Output of a DFT surrogate for materials that may not exist (not simulated directly):

At the ML-r²SCAN level, a-SiO2 with a Sn3Ru metal gate (remark: a learned potential made the glass; this method failed a lab check) shows an effective work function (EWF) of 4.21 eV.

According to ML-r²SCAN, orthorhombic Na2ZnInF7 (space group Pnma, No. 62) (remark: without LO-TO splitting) has a highest Γ-point phonon frequency of 553 cm⁻¹.

According to ML-r²SCAN, tetragonal PdRh17Al36 (space group P4/mmm, No. 123) has a heat of formation of -0.86 eV/atom.

According to ML-HSE06, on the structure from r2SCAN+rVV10, monoclinic SrGa2As2 (space group P2_1/c, No. 14) has an ε∞ (HSE06) of 10.7.

At the ML-r2SCAN+U level, Mn4S3O36F9 (space group P-1) (remark: without LO-TO splitting) shows a highest Γ-point phonon frequency of 1537 cm⁻¹.

At the ML-r²SCAN level, amorphous Ti46P34Ta16W4 (remark: a learned potential made the glass) shows a mass per unit volume of 7.44 g/cc.

At the ML-HSE level, Y6Al2Re4SiGe3 (space group P-1) shows a predicted energy gap of 0.00 eV.

At the ML-r2SCAN on a learned potential's paths level, lanthanum vacancy (v_La) diffusion in hexagonal LaCeO2 (space group P-6m2, No. 187) (path: the easiest) shows an Em of 1.48 eV.

According to ML-HSE, TaAlSb (space group P4/nmm) has a predicted energy gap of 0.00 eV.

According to ML-HSE, interstitial Li in Li2ZnSiSe4 (space group I-4) (remark: further charges may be stable) has a transition level ε(+/0) measured from the VBM of 3.27 eV.

According to ML-HSE, amorphous Se-As-Sb (30 at.% As and 6 at.% Sb, balance Se) (remark: a learned potential made the glass) has a predicted Eg excluding tail states of 2.08 eV.

At the ML-HSE level, orthorhombic CaCe4Al2Ni3Pt2 (space group Pmmm, No. 47) shows a predicted energy gap of 0.00 eV.

At the ML model of a dielectric-dependent hybrid with spin–orbit coupling level, the YAl0.25In0.75O3/Ba0.5Pb0.5ZrO3 heterojunction, strained to BiLuO3 (001) (remark: this method failed a lab check) shows a conduction band lineup (second layer measured from the first layer) of -0.29 eV.

According to ML-r2SCAN+rVV10, monoclinic Ge16Se31 (space group C2, No. 5) has a heat of formation of -0.26 eV/atom.

At the ML-r²SCAN level, orthorhombic EuAuSn(101) (space group Imm2, No. 44) shows a r²SCAN ΔE_ads(F) of -2.38 eV.

According to ML-r²SCAN, amorphous Ge13Mg6Se81 (remark: a learned potential made the glass) has a static dielectric constant of 8.6.